formula	space group	method	remark	estimated bandgap [eV]
Ac4 Cr5 O15 Sr1	C2/m	ML-HSE	-	0.0
AlIn2NiTe3Au2	P213	ML-HSE	-	0.0
Ba6 Bi3 P1	C2/m	ML-HSE	-	1.0
Mg24 O32 Pb1 Zn7	Pm3̄m	ML-DD-r2SCANH with spin-orbit coupling	-	4.2
Ba5(AsO4)3F	P63/m	ML-HSE	-	6.1
CsZr2V3O12	P213	ML-HSE	-	4.6
Ge1 O6 Pd2	C2/m	ML-HSE	-	3.0
Cu1 Mo2 Se8 Sr1	P1	ML-HSE	-	0.3
Cr1 Hf1 O6 Sb1	P4₂nm	ML-HSE	-	4.4
Ca2 K3 Na1 O6 Sr2	P4̄2m	ML-HSE	-	4.0
Ca1 F6 Na2 Pb1	P2₁	ML-HSE	-	6.3
Ni5 O7 Si1	R3m	ML-HSE	-	3.9
Ac3 H4 N7 Si3 Sr2	I4/mmm	ML-HSE	-	2.9
As2 Cu1 Tm1	P4/nmm	ML-HSE	4f levels left out	0.0
Au1 Cs3 Si4	Pmmn	ML-HSE	-	1.4
B2 Ba1 S6	Cmce	ML-HSE06+D3	-	3.5